Estimated by a model fitted to DFT

Hf0.5Zr0.5O2 in hafnia's polar orthorhombic form, with Hf and Zr in alternate (001) planes, Ag atom at an interstitial site with charge 0
functional: ML-HSE06
hopping barrier for long-range diffusion: 1.17 eV

4H-SiC (space group P63mc), nearest-neighbor pair of a F interstitial and a Re atom occupying a C site
functional: ML-HSE06
remark: shallow levels aren't counted
thermodynamic +2/+1 level above the valence band: 1.46 eV

CaF2 (space group Fm-3m), substitutional Ga on the F sublattice beside Ag at a Ca site
functional: ML-predicted HSE06
neutral binding energy: 4.25 eV

diamond cubic Si (space group Fd-3m), S on Si's site next to vanadium (V, which isn't a vacancy) on Si's site
functional: estimated DFT-HSE06
E_b (positive = bound) for S_{Si}⁰ + vanadium_{Si}⁰ -> (S_{Si}–vanadium_{Si})⁰: 1.57 eV

wurtzite GaN, missing N atom next to a Ga interstitial
functional: ML-estimated HSE06
remark: shallow levels aren't counted
thermodynamic charge transition level (+2/+1) from the valence band: 2.4 eV

CdTe (space group F-43m), diffusing Cr interstitials in charge state 0, zinc-blende
functional: ML-estimated r2SCAN
rate-limiting migration barrier: 0.51 eV

monoclinic HfO2 (space group P21/c), nearest-neighbour pair of one Cu atom in an interstitial position and the Ti_Hf substitutional defect
functional: ML-estimated HSE06
remark: shallow levels aren't counted
thermodynamic -2/-3 level above the valence band: 5.66 eV

zinc-blende GaAs, N on As's site next to Ti on Ga's site
functional: ML-estimated HSE06
remark: shallow levels aren't counted
0/-1 thermodynamic level (from VBM): 1.32 eV

rhombohedral LaAlO3 (space group R-3c), C on O's site next to Sb on Al's site
functional: ML-HSE06
remark: shallow levels aren't counted
E_C − ε(+4/+2): 3.11 eV

α-quartz SiO2, vacant O site beside As at an O site
functional: ML-estimated HSE06
energy gain upon As_O(+2) + v_O(+2) → As_O–v_O(+4): -1.14 eV

quartz-type GeO2, complex of the Li_i defect and the C_O substitutional defect at nearest-neighbour separation
functional: ML-HSE06
remark: shallow levels aren't counted
(0/-1) level measured from the valence band maximum: 3.56 eV

bixbyite In2O3, complex of substitutional beryllium on the indium sublattice and cadmium on the indium site
functional: ML-HSE06
remark: shallow levels aren't counted
transition level above valence band (0/-1): 1.49 eV

wurtzite AlN, P at an Al site paired with a P_N substitution
functional: estimated HSE06
remark: shallow levels aren't counted
transition level above valence band (0/-2): 4.92 eV

molybdenite (MoS2) (space group P63/mmc), Ca on Mo's site next to Ta on Mo's site
functional: estimated HSE06
remark: shallow levels aren't counted
ε(0/-1) referenced to the valence band edge: 0.21 eV

sinoite (Si2N2O), Mg on the Si site beside C replacing a N atom
functional: ML-estimated HSE06
binding energy, neutral complex from neutral partners: 0.94 eV

Sc2O3, Ta on interstitial sites, q = +3, bixbyite
functional: estimated HSE06
hopping barrier for long-range diffusion: 2.28 eV